Machine-learning estimates, not calculations

{"compound": "nickel carbide (10-14) on top of potassium tetrachloropalladate(II) (001)", "method": "surrogate r2SCAN+rVV10", "remark": "this method failed a lab check: work of separation", "work of interfacial separation [J m⁻²]": 1.27}
{"compound": "Bi2MoO6(100) on top of strontium bismuth tantalate (100)", "method": "surrogate r2SCAN+rVV10", "work of interfacial separation [J m⁻²]": 0.91}
{"compound": "niobium monoxide (100) on top of strontium(10-10)", "method": "surrogate r2SCAN+rVV10", "work of interfacial separation [J m⁻²]": 2.21}
{"compound": "LaCuO2(01-12) on top of Gd3BiO3(100)", "method": "surrogate r2SCAN+rVV10", "work of interfacial separation [J m⁻²]": 1.28}
{"compound": "yttrium sesquicarbide (100) on top of Hf3Te2(001)", "method": "surrogate r2SCAN+rVV10", "work of interfacial separation [J m⁻²]": 1.03}
{"compound": "nickel disilicide (111) on top of Nb3Pt(111)", "method": "surrogate r2SCAN+rVV10", "work of interfacial separation [J m⁻²]": 4.26}
{"compound": "LuMg(111) on top of YPt3(111)", "method": "surrogate r2SCAN+rVV10", "work of interfacial separation [J m⁻²]": 3.84}
{"compound": "strontium indate (101) on top of magnesium bromide (0001)", "method": "surrogate r2SCAN+rVV10", "work of interfacial separation [J m⁻²]": 0.22}
{"compound": "zirconium nitride (100) on top of LuMg(110)", "method": "surrogate r2SCAN+rVV10", "work of interfacial separation [J m⁻²]": 2.16}
{"compound": "lanthanum hexaboride (111) on top of titanium diboride (0001)", "method": "surrogate r2SCAN+rVV10", "work of interfacial separation [J m⁻²]": 4.08}
{"compound": "copper(111) on a Ca-terminated calcium stannate (010) substrate", "method": "surrogate r2SCAN+rVV10", "remark": "this method failed a lab check: a work of adhesion's change between two substrates", "work of separation (WoS) [J m⁻²]": 0.98}
{"compound": "SrGa4(112) on top of neodymium monotelluride (100)", "method": "surrogate r2SCAN+rVV10", "work of interfacial separation [J m⁻²]": 1.18}
{"compound": "bismuth selenide (0001) on top of strontium metaantimonate (11-20)", "method": "surrogate r2SCAN+rVV10", "work of interfacial separation [J m⁻²]": 0.29}
{"compound": "I4/m Hf5Te4(110) on Fm-3m Pb(111)", "method": "surrogate r2SCAN+rVV10", "work of interfacial separation [J m⁻²]": 0.84}
{"compound": "Ti2GaN(10-11) on top of tungsten carbide (10-11)", "method": "surrogate r2SCAN+rVV10", "work of interfacial separation [J m⁻²]": 3.55}
{"compound": "beryllium oxide (0001)A on top of cadmium telluride (111)B", "method": "surrogate r2SCAN+rVV10", "work of interfacial separation [J m⁻²]": 0.66}
{"compound": "Al3Sc(111) on a tin dioxide (100) substrate", "method": "surrogate r2SCAN+rVV10", "remark": "this method failed a lab check: a work of adhesion's change between two substrates", "work of separation (WoS) [J m⁻²]": 3.71}
{"compound": "Pm-3m NdHg(111) on Pnma Sr2Ge(100)", "method": "surrogate r2SCAN+rVV10", "remark": "this method failed a lab check: work of separation", "work of interfacial separation [J m⁻²]": 1.33}
{"compound": "LaCu2(10-11) on top of HfW2(100)", "method": "surrogate r2SCAN+rVV10", "work of interfacial separation [J m⁻²]": 3.49}
{"compound": "lanthanum monotelluride (100) on top of Mo2GaC(0001)", "method": "surrogate r2SCAN+rVV10", "work of interfacial separation [J m⁻²]": 2.26}
{"compound": "ditungsten boride (211) on top of Co2FeAl(100)", "method": "surrogate r2SCAN+rVV10", "work of interfacial separation [J m⁻²]": 4.93}
{"compound": "Cmcm Zr3AlN(001) on Fd-3m LiGa(111)", "method": "surrogate r2SCAN+rVV10", "work of interfacial separation [J m⁻²]": 2.01}
{"compound": "Pd4Se(100) on top of TaNi3(001)", "method": "surrogate r2SCAN+rVV10", "work of interfacial separation [J m⁻²]": 4}
{"compound": "RbAgO(110) on top of barium tungstate (101)", "method": "surrogate r2SCAN+rVV10", "work of interfacial separation [J m⁻²]": 0.74}